{"compound": "largely disordered HfIr on amorphous HfSiO4 with 2 O/nm² between them", "method": "ML-r2SCAN meta-GGA", "remark": "a learned potential made the glass; this method failed a lab check", "WF_eff [eV]": 4.16}
{"compound": "O12Po3Sc2", "space_group": "P21/c, no. 14", "method": "ML-r2SCAN meta-GGA", "CBM effective mass [m_e]": 0.47}
{"compound": "(102)-oriented N5Nb3 surface", "space_group": "P21/c, no. 14", "method": "ML-DFT (PBEsol)", "VBM depth below vacuum [eV]": 5.62}
{"compound": "junction between In0.375Ga0.625As0.4375Sb0.5625 and In0.5625Ga0.4375As0.75Sb0.25 on a (001) GaSb substrate", "method": "ML-HSE06 + spin-orbit coupling", "remark": "this method failed a lab check", "VBO (In0.375Ga0.625As0.4375Sb0.5625 − In0.5625Ga0.4375As0.75Sb0.25) [eV]": 0.12}
{"compound": "R-3m LiCoO2(10-14) on Fdd2 PtF4(010)", "method": "ML-r2SCAN+rVV10", "remark": "this method failed a lab check", "work of separation [J/m2]": 1.62}
{"compound": "a-Al2O3 covered by Tl3Ir", "method": "ML-r2SCAN meta-GGA", "remark": "a learned potential made the glass", "unrelaxed work of separation [J/m2]": 0.31}
{"compound": "junction between In0.9375Ga0.0625As0.9375Sb0.0625 and InAlAs (50% In) on a (001) InP substrate", "method": "ML-HSE06 + spin-orbit coupling", "remark": "this method failed a lab check", "CBO (In0.5Al0.5As − In0.9375Ga0.0625As0.9375Sb0.0625) [eV]": 0.69}
{"compound": "junction between MgSTe (56.25% Te) and Zn0.5Cd0.3125Mg0.1875Te on a (001) ZnTe substrate", "method": "ML-HSE06 + spin-orbit coupling", "remark": "this method failed a lab check", "VBO (MgS0.4375Te0.5625 − Zn0.5Cd0.3125Mg0.1875Te) [eV]": -0.86}
{"compound": "NaO14Si4TaW", "space_group": "Pc, no. 7", "method": "ML-r2SCAN meta-GGA", "elastic shear modulus [GPa]": 48.1}
{"compound": "ZnGaMn6", "space_group": "P4/mmm", "method": "ML-r2SCAN meta-GGA", "elastic shear modulus [GPa]": 55}
{"compound": "Ba2ZnS6", "space_group": "I4/mcm", "system": "(310) surface, from the bulk band edges", "method": "ML-r2SCAN meta-GGA", "VBM depth below vacuum [eV]": 4.72}
{"compound": "MoW2S2N4", "space_group": "P-1", "method": "ML-r2SCAN meta-GGA", "isotopically pure average lattice thermal conductivity at 300 K (r2SCAN, BTE) [W/mK]": 103}
{"compound": "Ag2Cu3Mo7", "space_group": "P312, no. 149", "method": "ML-r2SCAN meta-GGA", "predicted band-gap energy [eV]": 0.00}
{"compound": "Mg2SSe2Zn", "space_group": "Cmc21, no. 36", "system": "fluorine incorporated on the selenium sublattice", "method": "ML-r2SCAN with HSE06 band edges", "remark": "further charges may be stable", "(+1/0) level relative to the valence band maximum [eV]": 2.78}
{"compound": "ytterbium on top of zinc oxide (10-10)", "method": "ML-r2SCAN meta-GGA", "interface energy per unit area [J/m2]": -6.72}
{"compound": "B6Ba6CaO18Zr", "space_group": "R-3, no. 148", "method": "ML-HSE06 hybrid DFT", "clamped-ion dielectric permittivity ε(∞)": 3.08}
{"compound": "amorphous As46Ge15Te21Se18", "method": "ML-r2SCAN+rVV10", "remark": "a learned potential made the glass", "formation energy [eV/atom]": 0.04}
{"compound": "Ti3CSb", "space_group": "Cmcm", "method": "ML-r2SCAN meta-GGA", "predicted band-gap energy [eV]": 0.00}
{"compound": "La", "space_group": "P63/mmc, no. 194", "system": "isolated Si impurity", "method": "ML-r2SCAN meta-GGA", "solution energy relative to the elemental solute [eV]": -1.04}
{"compound": "AlAuSb8Zn2", "space_group": "P-3m1, no. 164", "method": "ML-r2SCAN meta-GGA", "bulk modulus K [GPa]": 53}
{"compound": "amorphous Hf51Mg45Sr4 oxynitride with 29% N", "method": "ML-r2SCAN with HSE06's shift", "remark": "a learned potential made the glass; this method failed a lab check", "predicted Tauc gap [eV]": 3.83}
{"compound": "a-HfO2 covered by PtTa", "method": "ML-r2SCAN meta-GGA", "remark": "a learned potential made the glass; this method failed a lab check", "WF_eff [eV]": 4.03}
{"compound": "(100)-oriented Hg2MnTe3 surface", "space_group": "Imm2, no. 44", "method": "an ML model of the study of adsorption in HSE06 (starting from r2SCAN+rVV10's structures)", "HSE06-calculated sulfur adsorption energy ΔE_S [eV]": 0.72}
{"compound": "a-B2O3-Sc2O3 (37 mol% Sc2O3, balance B2O3)", "method": "ML-r2SCAN meta-GGA", "remark": "a learned potential made the glass", "low-frequency dielectric constant": 8.7}